Surrogate-model predictions

orthorhombic AgCd₂GaS₄(010) on top of rhombohedral ZnPdF₆(0001) by ML-r²SCAN+rVV10 -> separation work 0.96 J m⁻²
P-3m1 CaZn2As2(0001) on P42/nmc HfO2(101) by ML-r²SCAN+rVV10 -> separation work 0.79 J m⁻²
cubic YZn(111) on top of cubic TmAu(100) by ML-r²SCAN+rVV10 -> separation work 2.79 J m⁻²
Ir(111)/Sr-terminated SrMoO₃(001) interface by ML-r²SCAN+rVV10 (remark: this method has passed no lab check, and failed one on pairs that react) -> ideal work of separation (W_sep) 1.73 J m⁻²